{"compound": "hafnium triselenide", "space_group": "P21/m, #11", "method": "ML-r2SCAN", "electronic permittivity by r2SCAN": 9.5}